Surrogate-model predictions

ML-estimated r²SCAN+rVV10 predicts that AgScO2(0001) [R-3m] on Al5C3N(0001) [P6_3/mmc] has an ideal work of separation of 1.6 J/m^2.

ML-estimated r²SCAN+rVV10 predicts that YMg(100) [Pm-3m] on aluminum(111) [Fm-3m] has an ideal work of separation of 2.4 J/m^2.

ML-estimated r²SCAN+rVV10 gives Zr3AlN(001) [Cmcm] on palladium monotelluride (10-10) [P6_3/mmc] an ideal work of separation of 2.5 J/m^2.

ML-estimated r²SCAN+rVV10 predicts that LaZn(110) [Pm-3m] on praseodymium oxychloride (001) [P4/nmm] (remark: this method failed a lab check: work of separation) has an ideal work of separation of 0.5 J/m^2.

ML-estimated r²SCAN+rVV10 predicts that Nb3Si2(100) [P4/mbm] on aluminum titanate (011) [Cmcm] (remark: this method failed a lab check: work of separation) has an ideal work of separation of 1.7 J/m^2.

ML-estimated r²SCAN+rVV10 predicts that strontium(0001) [P6_3/mmc] on tungsten diselenide (0001) [P6_3/mmc] (remark: this method failed a lab check: work of separation) has an ideal work of separation of 0.9 J/m^2.

ML-estimated r²SCAN+rVV10 gives Cu6Sn5(001) [C2/c] on copper zinc germanium sulfide (110) [I-42m] (remark: this method failed a lab check: work of separation) an ideal work of separation of 1.5 J/m^2.

ML-estimated r²SCAN+rVV10 gives PtTe(0001) [R-3m] on potassium bismuthide (0001) [P6_3/mmc] (remark: this method failed a lab check: work of separation) an ideal work of separation of 0.6 J/m^2.

ML-estimated r²SCAN+rVV10 gives neodymium monotelluride (100) [Fm-3m] on lutetium oxide (100) [Ia-3] (remark: this method failed a lab check: work of separation) an ideal work of separation of 1.1 J/m^2.

ML-estimated r²SCAN+rVV10 gives vanadium phosphide (10-10) [P6_3/mmc] on Cu2ZnGeTe4(100) [I-4] (remark: this method failed a lab check: work of separation) an ideal work of separation of 1.2 J/m^2.

ML-estimated r²SCAN+rVV10 gives niobium disilicide (0001) [P6_222] on trinickel silicide (110) [Pm-3m] an ideal work of separation of 4.9 J/m^2.

ML-estimated r²SCAN+rVV10 predicts that LaPb3(100) [Pm-3m] on copper gallium oxide (11-20) [R-3m] (remark: this method failed a lab check: work of separation) has an ideal work of separation of 1.8 J/m^2.

ML-estimated r²SCAN+rVV10 gives gallium fluoride (0001) [R-3c] on tin tungstate (010) [Pnna] an ideal work of separation of 0.8 J/m^2.

ML-estimated r²SCAN+rVV10 predicts that nickel disilicide (111) [Fm-3m] on gallium(001) [Cmce] has an ideal work of separation of 1.5 J/m^2.

ML-estimated r²SCAN+rVV10 gives tin(100) [I4_1/amd] on VNi3(001) [I4/mmm] an ideal work of separation of 3 J/m^2.

ML-estimated r²SCAN+rVV10 gives Pm-3m TiIr3(111) on P-3m1 La2O2S(0001) (remark: this method failed a lab check: work of separation) an ideal work of separation of 1.5 J/m^2.

ML-estimated r²SCAN+rVV10 predicts that rubidium hexachlorostannate (100) [Fm-3m] on barium trisulfide (100) [P-42_1m] has an ideal work of separation of 0.3 J/m^2.

ML-estimated r²SCAN+rVV10 predicts that YZn(110) [Pm-3m] on Ni3Sn4(20-1) [C2/m] has an ideal work of separation of 2.5 J/m^2.

ML-estimated r²SCAN+rVV10 gives cobalt(10-10) [P6_3/mmc] on titanium disilicide (010) [Cmcm] an ideal work of separation of 4.6 J/m^2.

ML-estimated r²SCAN+rVV10 predicts that Cu2SiSe3(010) [Cc] on bismuth stannate (110) [Fd-3m] has an ideal work of separation of 0.9 J/m^2.

ML-estimated r²SCAN+rVV10 predicts that molybdenum monocarbide (10-10) [P-6m2] on tantalum disilicide (10-11) [P6_422] has an ideal work of separation of 4.2 J/m^2.

ML-estimated r²SCAN+rVV10 gives TiIr3(111) [Pm-3m] on SrPd2(111) [Fd-3m] an ideal work of separation of 3 J/m^2.

ML-estimated r²SCAN+rVV10 gives niobium nitride (100) [Fm-3m] on Mo3Te4(10-11) [R-3] an ideal work of separation of 1.3 J/m^2.

ML-estimated r²SCAN+rVV10 gives ScPd3(100) [Pm-3m] on Ba3SnO(111) [Pm-3m] an ideal work of separation of 2.4 J/m^2.